A fitted model's guesses for materials that may not exist:

According to ML-HSE06, VReAg9At3O3F18 [P21/c, no. 14] has an estimated Eg of 1.27 eV.
At the ML-DD-r²SCANH with spin-orbit coupling level, Na2AlAsSe4 [P-1] shows an estimated Eg of 2.77 eV.
At the ML-HSE06 level, Nb2Fe2SnTe [P-4m2] shows an estimated Eg of 1.06 eV.
According to ML-HSE06, Na3Y3PtS8 [R-3m, no. 166] has an estimated Eg of 2.10 eV.